Wherever a method is named below, the value is a machine-learned estimate of what it would give, not a calculation or measurement. Some random noise has been added.

In the case of the Na interstitial attached to the vacancy-dopant cluster As2V in diamond cubic silicon (Fd3̄m) (remark: all defects neutral), the interstitial-to-cluster binding energy from ML-estimated HSE is 2.4 eV.
The ML-estimated HSE number for the total binding energy (fully separated minus clustered, neutral charge states throughout) of a dopant-vacancy complex of composition Al2As2V in diamond-cubic Ge is 3.6 eV.
If you need the neutral-interstitial binding energy for the Na_i defect trapped by a dopant-vacancy complex of composition Ga3V in diamond-cubic Ge (Fd-3m), ML-estimated HSE gives 1.86 eV.
For reference, the ML-estimated r²SCAN energy of segregation (dopant at the optimal interface site minus dopant in the semiconductor) for interstitial B sitting between the Ta0.9Nb0.1O2.5 film and the Si(001) surface (remark: an idealized interface; a learned potential made the glass) is about -3.14 eV.
Applied to a missing germanium atom neighboring substitutional strontium on the silicon site in zincblende Si0.5Ge0.5 (an ordered alloy), ML-estimated HSE gives the binding energy (positive if they attract) (between neutral defects) as about 2.72 eV.
The ML-estimated HSE functional places the binding energy Eb (energy released on pairing) for neutral defects for interstitial Fe next to interstitial Sc in alpha-SnO (P4/nmm) at 0.7 eV.
Evaluating the work of separation (relaxed, with the impurity staying on whichever surface gives the lower energy) for an interface holding 10.4 atoms of F per square nanometre between Ag(111) and Ta-ended TaB2(0001) (remark: this method has passed no lab check, and failed one on pairs that react) with ML-estimated r2SCAN+rVV10 gives 0.8 J/m².
[ML-estimated r²SCAN] The relaxed film-substrate work of separation for Au(001) bonded to V-ended VB2(0001) with C at a dose of 2.2e14 cm^-2 in between (remark: not checked against measurements) is 3.1 J/m².
Method: ML-estimated r2SCAN+rVV10; property: work of separation (relaxed separated slabs minus the joined interface, per unit area, with the impurity on its preferred side); structure: a film of TiN(001) on Ta3N5(110) with 8.9 S atoms per square nanometre at the interface (remark: this method failed its lab check); value: 0.7 J/m².
Within ML-estimated HSE, the pairing energy (neutral defects, isolated defects minus complex) for Be on W's site next to interstitial Fe in 2H-WSe2 (P63/mmc) comes to 3.2 eV.
The dopant segregation energy that ML-estimated r²SCAN assigns to Sb substituting for Si where Hf0.5Zr0.5O1.45N0.36 meets Si(001) (remark: an idealized interface; a learned potential made the glass) is about -0.72 eV.
Here the incremental interstitial binding energy for a single Ru interstitial bound to the dopant-decorated vacancy Be3V in diamond-cubic germanium (remark: all defects neutral) is given by ML-estimated HSE as 2.7 eV.
For the binding energy for neutral defects (energy released on pairing) for the indium–zirconium complex (In_Ge–Zr_Ge) in zinc-blende Si0.5Ge0.5 (ordered mixed crystal), the ML-estimated HSE value is 0.3 eV.
Based on ML-estimated HSE, the association energy (energy cost of separating the pair) for neutral pair from neutral constituents for the vacancy-Mn pair (Vac_{O}–Mn_{i}) in cubic Y2O3 (Ia-3) is estimated at 1.9 eV.
For the (Cl_Ge–Ag_i) defect complex in Ge, ML-estimated HSE gives the pair binding energy for neutral defects (positive = bound) as 1.6 eV.
ML-estimated r2SCAN+rVV10 predicts the relaxed separation energy per unit area for the interface between Bi(0001) and CoSi2(110) containing a sheet density of 9.2e14 Cl atoms per cm² (remark: this method has passed no lab check, and failed one on pairs that react) to be about 0.41 J/m².
Estimated interfacial segregation energy for an interface between Al and Si(111) containing one Ni atom in an interstitial position (remark: an idealized interface) (ML-estimated r²SCAN): about -1.6 eV.
